Machine-learning estimates for possibly hypothetical materials (not simulated directly)

Q: What does ML-HSE06 hybrid DFT give for the La2C2O7 (010) surface (C2/m) (from the bulk band edges)?
A: The ionization energy is 6.57 eV.

Q: What does ML-r2SCAN+U give for the (001) surface of CoTaO4 (I41md) (from the bulk band edges)?
A: The ionization energy is 7.19 eV.

Q: What does ML-HSE06 hybrid DFT give for the In2Ga4Te15 (100) surface (P2/m) (from the bulk band edges)?
A: The ionization energy is 5.28 eV.

Task: estimate the ML-HSE06 hybrid DFT result for the (0001) surface of LaCrSnO6 (P-31c) (from the bulk band edges).
Answer: ionization energy 5.72 eV

Task: estimate the ML-HSE06 hybrid DFT result for the (10-1) surface of SrTiTeO5 (P21/m) (from the bulk band edges).
Answer: ionization energy 6.65 eV

Q: What does ML-r2SCAN meta-GGA give for the Be2Si4C5 (201) surface (P4_2/nmc) (from the bulk band edges)?
A: The ionization energy is 5.28 eV.

Q: What does ML-HSE06 hybrid DFT give for the Sr4Zn(CN2)4F2 (010) surface (P2_1/c) (from the bulk band edges)?
A: The ionization energy is 5.78 eV.

Task: estimate the ML-r2SCAN+rVV10 result for the Rb2AgVSe4 (111) surface (Fddd) (from the bulk band edges).
Answer: ionization energy 4.26 eV

Task: estimate the ML-HSE06 hybrid DFT result for the Sr2GdCl7 (001) surface (P2_1/c) (from the bulk band edges).
Answer: ionization energy 8.07 eV

Task: estimate the ML-HSE06 hybrid DFT result for the (11-20) surface of La3NiAlS7 (P63) (from the bulk band edges).
Answer: ionization energy 4.75 eV

Task: estimate the ML-r2SCAN meta-GGA result for the Ca3CoN3 (221) surface (Cmcm) (from the bulk band edges).
Answer: ionization energy 3.12 eV

Task: estimate the ML-HSE06 hybrid DFT result for the Cr5Si3F22 (010) surface (Cmc2_1) (from the bulk band edges).
Answer: ionization energy 6.80 eV

Task: estimate the ML-HSE06 hybrid DFT result for the potassium tetracyanoplatinate (001) surface (Imma) (from the bulk band edges).
Answer: ionization energy 6.70 eV

Q: What does ML-HSE06 hybrid DFT give for the KTl3U2S6 (100) surface (C2/m) (from the bulk band edges)?
A: The ionization energy is 4.44 eV.

Q: What does ML-r2SCAN+rVV10 give for the K3VSe4 (001) surface (I-42m) (from the bulk band edges)?
A: The ionization energy is 4.68 eV.

Q: What does ML-r2SCAN+U give for the (001) surface plane of BiVF(PF4) (P-1) (from the bulk band edges)?
A: The ionization energy is 4.89 eV.

Task: estimate the ML-r2SCAN meta-GGA result for the (10-10) surface of BaCN2 (R-3c) (from the bulk band edges).
Answer: ionization energy 4.20 eV

Q: What does ML-HSE06 hybrid DFT give for the cobalt fluoride (10-11) surface (P-3m1) (from the bulk band edges)?
A: The ionization energy is 8.15 eV.

Task: estimate the ML-HSE06 hybrid DFT result for the NiSiS (111) surface (P2_13) (from the bulk band edges).
Answer: ionization energy 5.81 eV

Task: estimate the ML-HSE06 hybrid DFT result for the yttrium orthovanadate (112) surface (I4_1/a) (from the bulk band edges).
Answer: ionization energy 8.40 eV

Task: estimate the ML-HSE06 hybrid DFT result for the STO (301) surface (Pnma) (from the bulk band edges).
Answer: ionization energy 7.16 eV

Task: estimate the ML-r2SCAN meta-GGA result for the (310) surface plane of AsO(NO4) (C2/c) (from the bulk band edges).
Answer: ionization energy 8.95 eV

Q: What does ML-r2SCAN meta-GGA give for the (111) surface of Ba2ZrPtO6 (Fm-3m) (from the bulk band edges)?
A: The ionization energy is 4.20 eV.

Task: estimate the ML-r2SCAN meta-GGA result for the sodium gallium hydride (112) surface (I4_1/a) (from the bulk band edges).
Answer: ionization energy 7.14 eV

Q: What does ML-HSE06 hybrid DFT give for the NbAl2Ag4Cl5O5 (230) surface (Pmn2_1) (from the bulk band edges)?
A: The ionization energy is 7.37 eV.

Task: estimate the ML-HSE06 hybrid DFT result for the (110) surface of Cr2(OH)3Cl3 (Fdd2) (from the bulk band edges).
Answer: ionization energy 7.81 eV

Task: estimate the ML-r2SCAN+rVV10 result for the cadmium sulphide (001) surface (P4_2/mnm) (from the bulk band edges).
Answer: ionization energy 6.14 eV

Task: estimate the ML-r2SCAN meta-GGA result for the (010) surface of KTa5O13 (Pbcm) (from the bulk band edges).
Answer: ionization energy 6.36 eV

Task: estimate the ML-r2SCAN meta-GGA result for the calcium metagermanate (013) surface (P-1) (from the bulk band edges).
Answer: ionization energy 7.05 eV

Task: estimate the ML-r2SCAN meta-GGA result for the Na4CuPtO5 (112) surface (I4/mmm) (from the bulk band edges).
Answer: ionization energy 3.60 eV

Task: estimate the ML-HSE06 hybrid DFT result for the LuInCo4Ge2O11 (11-1) surface (C2/c) (from the bulk band edges).
Answer: ionization energy 6.37 eV

Task: estimate the ML-r2SCAN meta-GGA result for the (100) surface of LaCrS3 (Pnma) (from the bulk band edges).
Answer: ionization energy 5.51 eV